This document contains no calculations or measurements, only machine-learned estimates of what each named method would give. Some random noise has been added.

Checked the ML-HSE06 Eb for neutral pair from neutral constituents (positive means attraction) for C substituting for O complexed with W substituting for Ga in monoclinic Ga2O3 and got 1.2 eV.
With the ML-HSE06 functional, the E$_b$ (neutral defects, energy released on pairing) for the $\mathrm{S_{i}}$–$\mathrm{Te_{As}}$ complex in cubic BAs works out to about 1.3 eV.
Turning to a nearest-neighbor V_Ga–P_Ga pair in zinc blende AsGa, the ML-HSE06 pairing energy (neutral defects, positive if bound) amounts to 2.5 eV.
For the E$_{bind}$ (neutral pair from neutral constituents, isolated defects minus complex) for the complex formed by the Ag interstitial and a C monovacancy in 4H-carborundum, the ML-HSE06 value is 6.1 eV.
Modelling the (P_{N}–Ag_{i}) defect complex in beta-Si3N4 with ML-HSE06, one finds that the binding energy (neutral defects, energy cost of separating the pair) is 0.9 eV.
The predicted binding energy (positive if they attract) (between neutral defects) for Mo on B's site next to P on As's site in cubic BAs (F-43m), using ML-HSE06, is 0.71 eV.
The ML-HSE06 prediction for the binding energy (positive if they attract) (between neutral defects) of a vacancy of As next to Hf on Al's site in zinc-blende AlAs (F-43m) is 1.6 eV.
The table lists the ML-HSE06 complex binding energy (positive if bound) for neutral defects for a Bᵢ-C_Si pair in quartz (silica) (P3₂21) as 4.9 eV.
Here the neutral-pair binding energy for a complex of an added F atom on top of the layer and As at a site normally held by S at nearest-neighbour separation in monolayer WS2 is given by ML-HSE06 as 2.1 eV.
Using ML-HSE06, we find that the binding energy (positive if they attract) (between neutral defects) for a Hf interstitial adjacent to a Si atom occupying an O lattice site in fluorite ceria is about 1.1 eV.
Method: ML-HSE06; property: E_bind for neutral defects (positive means attraction); structure: the N_{i}-Bi_{Sn} complex in rutile SnO2; value: 1.78 eV.
For reference, the ML-HSE06 binding energy Eb (energy released on pairing) for neutral pair from neutral constituents for the complex formed by a Na dopant on a Ga site and a Mo dopant on a Ga site in gallium monoarsenide (GaAs) is about 0.99 eV.
ML-HSE06 pair binding energy (neutral pair from neutral constituents, positive = bound) for the Cu-Fe pair (Cu_Sr–Fe_i) in tetragonal TiSrO3 (I4/mcm): 4.17 eV.
System: oxygen incorporated on the sulfur sublattice neighboring vanadium incorporated on the tungsten sublattice in 2H-tungsten(IV) sulfide (P63/mmc); functional: ML-HSE06; E_bind (neutral defects, isolated defects minus complex): 0.1 eV.
